In place of calculations or measurements, all entries below give a machine-learned model's estimate of what the named method would yield. Some random noise has been added.

According to ML-predicted hybrid DFT (HSE06), the pair binding strength (energy by which the neutral pair lies below its separate neutral constituents) for a single Fe adatom with one B atom in place of a host W atom as its nearest neighbour in 1L WSe2 equals 4.34 eV.
We consider interstitial Hf next to interstitial W in 3C-SiC (F-43m), for which the ML-predicted hybrid DFT (HSE06) binding energy E_b (neutral pair from neutral constituents, positive = bound) is about 3.5 eV.
ML-predicted DFT (r2SCAN) segregation energy (negative when the best interface site is more stable than a site inside the semiconductor) for one Fe atom in an interstitial position located at the Ge(100)/LaS boundary (remark: an idealized interface): -1.7 eV.
ML-predicted hybrid DFT (HSE06) binding energy (> 0 is attractive) for neutral pair from neutral constituents for an Au–Hf defect pair (Au_i–Hf_i) in 2H-Se2W (#194): about 0.5 eV.
The ML-predicted hybrid DFT (HSE06) result for the complex binding energy (neutral defects, energy released on pairing) of interstitial Al next to interstitial Na in zinc-blende SiGe (F-43m, an ordered alloy) is 1.3 eV.
ML-predicted hybrid DFT (HSE06) pair binding energy (positive if bound) for neutral pair from neutral constituents for a defect pair of a substitutional Ti impurity and a substitutional Al impurity (Ti_{Si}–Al_{Si}) in diamond cubic Si: about 0.2 eV.
The ML-predicted hybrid DFT (HSE06) data give the E_b for neutral defects (positive means attraction) for the Li–Mg complex (Li_Si–Mg_Si) in Si-I as 2.26 eV.
With ML-predicted DFT (r2SCAN), the segregation energy (final minus initial energy as the dopant leaves the semiconductor interior for the best interface site) for Sb substituting for Si where YPb2 meets SiGe(110) (remark: an idealized interface) is -0.8 eV.
The short answer is that the ML-predicted r²SCAN+rVV10 work of adhesion (energy per area to part the interface into relaxed surfaces, leaving the impurity where the energy is lower) for Ag(111) deposited over Cl at an areal density of 8.9 nm^-2 on tetragonal zirconia-structured HfO2(101) (remark: this method failed a lab check: a work of adhesion's change between two substrates) is 0.5 J m-2.
If you need the binding energy Eb for neutral pair from neutral constituents (> 0 is attractive) for Mg on Ga's site next to interstitial Fe in zinc-blende GaP (F-43m), ML-predicted hybrid DFT (HSE06) gives 2.2 eV.
Applied to an interstitial Na atom at the interface of Ge(110) with an overlayer of La2Ni3 (remark: an idealized interface), ML-predicted DFT (r2SCAN) gives the segregation energy as 0.07 eV.
Within the ML-predicted hybrid DFT (HSE06) approximation, the pair binding energy for neutral defects (> 0 is attractive) for the Br_Ge–Pt_i pair in zinc-blende Si0.5Ge0.5 (ordered alloy) takes the value 2.71 eV.
In the ML-predicted DFT (r2SCAN) description of one S atom in place of a host Si atom at the interface between Sc3Si5 (AlB2 type with ordered vacancies) and SiGe(110) (remark: an idealized interface), the segregation energy (energy change on moving the dopant from inside the semiconductor to its most stable interface site) is -3.3 eV.
Next is the Nb(110)/corundum-structured Al2O3(11-20) junction incorporating 8.4 atoms/nm² of H (remark: not checked against measurements), where ML-predicted DFT (r2SCAN) puts the work of separation (relaxed separated slabs minus the joined interface, per unit area, with the impurity on its preferred side) at 1.35 J m-2.
Using ML-predicted r²SCAN+rVV10, we find that the film-substrate work of separation (including relaxation, with the impurity remaining on the surface where it is more stable) for a film of Pd(111) on Ta2C(01-12) with an amount of N equivalent to 0.57 ML at the interface (remark: this method has passed no lab check, and failed one on pairs that react) is 1.8 J m-2.
In ML-predicted DFT (r2SCAN), the segregation energy (energy change on moving the dopant from inside the semiconductor to its most stable interface site) associated with one N atom in an interstitial position at the plane of contact between PtSn2 and Si(100) (remark: an idealized interface) is about -2.6 eV.
In the ML-predicted DFT (r2SCAN) description of one Ti atom in an interstitial position at an interface site in the Hf5Ge3/SiGe(100) stack (remark: an idealized interface), the segregation energy (negative when the best interface site is more stable than a site inside the semiconductor) is about -2.3 eV.
